A fitted model's guesses for possibly hypothetical materials:

ML-r2SCAN+rVV10 with HSE06 band edges run on Pnma PdGe(101) on P63mc BeO(11-20) (remark: this method failed a lab check) finished: n-type Schottky barrier height = 5.22 eV
ML-r2SCAN+rVV10 run on Ge₂TeSe (Pmc2₁) finished: K0 = 30.3 GPa
ML-r2SCAN+rVV10 run on RbTlGa2Cl8 (R-3) finished: effective hole mass = 6.9 m0
ML-r2SCAN with HSE06 band edges run on Zn₂SnSiN₄ (Pmn2₁), vanadium on the N site (remark: further charges may be stable) finished: acceptor level (0/-1) above Ev = 2.41 eV